Machine-learning estimates, not calculations

ML-DFT (r2SCAN) predicts that Mo migration by the interstitial mechanism in GeO2 (P3121) (α-quartz, charge +1) has a migration barrier of 1.03 eV.